Values estimated by a neural network for known or invented materials (not simulated directly):

With ML-DFT (r2SCAN), we obtain for Ta$_3$CuGe$_3$ (C2/m, #12) a small-sphere absorption in water over the 700–1350 nm range of 4.81 μm²/μm³. Calculations on CaIr$_6$Al$_6$ (Immm, #71) with ML-DFT (r2SCAN) yield a small-sphere absorption in water over the 700–1350 nm range of 5.19 μm²/μm³. With ML-DFT (r2SCAN), we obtain for Rh$_3$PdZn$_4$ (P4/mmm, #123) a small-sphere absorption in water over the 700–1350 nm range of 7.02 μm²/μm³. Calculations on Ba3Sr2Au7 (R-3m) with ML-DFT (r2SCAN) yield a small-sphere absorption in water over the 700–1350 nm range of 7.76 μm²/μm³. Calculations on BaPt$_3$Zn$_2$ (P6/mmm, #191) with ML-DFT (r2SCAN) yield a small-sphere absorption in water over the 700–1350 nm range of 5.15 μm²/μm³. Calculations on Ta$_6$LaMo$_5$ (Cmmm, #65) with ML-DFT (r2SCAN) yield a small-sphere absorption in water over the 700–1350 nm range of 4.20 μm²/μm³. Calculations on CaNi2Sb2 (P4/nmm) with ML-DFT (r2SCAN) yield a small-sphere absorption in water over the 700–1350 nm range of 8.32 μm²/μm³. Calculations on Y$_2$InAl$_2$ (Immm, #71) with ML-DFT (r2SCAN) yield a small-sphere absorption in water over the 700–1350 nm range of 6.11 μm²/μm³. With ML-DFT (r2SCAN), we obtain for Pa$_5$Re$_3$B$_8$ (P4/mbm, #127) a small-sphere absorption in water over the 700–1350 nm range of 3.81 μm²/μm³. With ML-DFT (r2SCAN), we obtain for W32Mo2N35 (Cmmm) a small-sphere absorption in water over the 700–1350 nm range of 4.07 μm²/μm³. Calculations on Dy3Co11Si8 (P21/m) with ML-DFT (r2SCAN) yield a small-sphere absorption in water over the 700–1350 nm range of 5.19 μm²/μm³. Calculations on ZrPd$_2$Zn (Fm-3m, #225) with ML-DFT (r2SCAN) yield a small-sphere absorption in water over the 700–1350 nm range of 7.74 μm²/μm³. With ML-DFT (r2SCAN), we obtain for Zr$_2$FeNi$_9$ (P4/mmm, #123) a small-sphere absorption in water over the 700–1350 nm range of 2.26 μm²/μm³. With ML-DFT (r2SCAN), we obtain for BaTiNiP$_2$ (I-4m2, #119) a small-sphere absorption in water over the 700–1350 nm range of 4.89 μm²/μm³. Calculations on CaIrAs (I4$_1$md, #109) with ML-DFT (r2SCAN) yield a small-sphere absorption in water over the 700–1350 nm range of 6.85 μm²/μm³. Calculations on ScZr2InC (P4/mmm) with ML-DFT (r2SCAN) yield a small-sphere absorption in water over the 700–1350 nm range of 3.08 μm²/μm³. With ML-DFT (r2SCAN), we obtain for CoNiRuIn (Pmm2, #25) a small-sphere absorption in water over the 700–1350 nm range of 4.10 μm²/μm³. Calculations on Ra$_2$NiAs$_2$ (C2/m, #12) with ML-r²SCAN+rVV10 yield a small-sphere absorption in water over the 700–1350 nm range of 6.90 μm²/μm³. Calculations on GdCeCo$_8$B$_2$ (C2/m, #12) with ML-DFT (r2SCAN) yield a small-sphere absorption in water over the 700–1350 nm range of 4.05 μm²/μm³. With ML-DFT (r2SCAN), we obtain for Y$_4$Ru$_7$Ge$_6$ (Cm, #8) a small-sphere absorption in water over the 700–1350 nm range of 4.59 μm²/μm³. Calculations on La2Ta3Al3Co6 (P-4m2) with ML-DFT (r2SCAN) yield a small-sphere absorption in water over the 700–1350 nm range of 4.17 μm²/μm³. With ML-DFT (r2SCAN), we obtain for CaInCo$_7$SiSn (P6$_3$/mmc, #194) a small-sphere absorption in water over the 700–1350 nm range of 4.96 μm²/μm³. With ML-DFT (r2SCAN), we obtain for Sr$_2$PdAu$_3$ (Pmm2, #25) a small-sphere absorption in water over the 700–1350 nm range of 12.6 μm²/μm³. Calculations on Re6B4As (Pbam) with ML-DFT (r2SCAN) yield a small-sphere absorption in water over the 700–1350 nm range of 3.70 μm²/μm³.